Surrogate-model predictions

monoclinic HfO2, 1NN complex of Ta substituting for Hf with a single Mn interstitial | ML-predicted HSE06 | defect-pair binding energy for Ta_Hf(+1) + Mn_i(-1) → Ta_Hf–Mn_i(0) 0.68 eV
4H-SiC (P63mc), Be on the Si site beside an Ag_C substitution | ML-predicted HSE06 | binding energy with pair and constituents neutral 3.89 eV
monoclinic ZrO2 (P21/c), Ba on Zr's site next to interstitial Be | estimated HSE06 | complex binding energy, Ba_Zr(-2) + Be_i(+2) → Ba_Zr–Be_i(0) 1.21 eV
α-Al2O3 (R-3c), S on O's site next to interstitial Cu | ML-estimated HSE06 | binding energy (positive if they attract) (S_O(+2) + Cu_i(+3) → S_O–Cu_i(+5)) -1.4 eV